A machine-learned model estimated all of the following values to approximate the stated functional; they are not calculations or measurements. Some random noise has been added.

With exchange and correlation described by estimated DFT (r2SCAN), the relaxed separation work (lower of the values for leaving the impurity on the film or on the substrate) for the Ir(111)/Pd2Si(0001) stack with boron at an areal density of 4.6 nm^-2 between the layers (remark: not checked against measurements) is about 3.00 J/m2.
The work of adhesion (energy per area to part the interface into relaxed surfaces, leaving the impurity where the energy is lower) for the interface between Bi(0001) and Ti2N(111) containing an amount of sulfur equivalent to 2.00 ML (remark: this method has passed no lab check, and failed one on pairs that react), according to estimated r2SCAN+rVV10, is 0.28 J/m2.
Note on the interface between Ir(111) and La2O3(0001) containing 0.33 ML of chlorine (remark: this method failed a lab check: a work of adhesion's change between two substrates): relaxed separation energy per unit area with estimated r2SCAN+rVV10 is about 0.9 J/m2.
When the Pd(111)/SrSnO3(001) stack with 0.86 ML of chlorine between the layers (remark: not checked against measurements) is treated with estimated DFT (r2SCAN), the relaxed work of separation (impurity left on the energetically preferred surface) is about 0.73 J/m2.
[estimated r2SCAN+rVV10] The work of separation (relaxed separated slabs minus the joined interface, per unit area, with the impurity on its preferred side) for Bi(0001) on Ti2N(101) with boron at 9.7 atoms per nm² where the two meet (remark: this method has passed no lab check, and failed one on pairs that react) is 1.1 J/m2.
With the estimated DFT (r2SCAN) functional, the interfacial work of separation (both surfaces relaxed, impurity retained by the one that binds it more strongly) for the W(110)/Al2SiO5(001) stack with 3.3 atoms/nm² of phosphorus between the layers (remark: not checked against measurements) works out to about 0.86 J/m2.
For the relaxed separation work for Ag(001) on Ti-terminated Ti2SC(0001) with 8.8 atoms of hydrogen per square nanometre where the two meet (remark: this method has passed no lab check, and failed one on pairs that react), the estimated r2SCAN+rVV10 value is about 1.7 J/m2.
Estimated r2SCAN+rVV10 | PtCoO2(01-12) coated with Au(001), with 1.4e15 phosphorus atoms per square centimetre at the boundary (remark: this method has passed no lab check, and failed one on pairs that react) | relaxed work of separation (cost per unit area of detaching the film, with the impurity on the more favourable face) | 1.63 J/m2
The estimated DFT (r2SCAN) relaxed separation energy per unit area for the Tl(0001)/B-terminated W2B(001) boundary decorated with 8.1 atoms/nm² of fluorine (remark: not checked against measurements) is 0.4 J/m2.
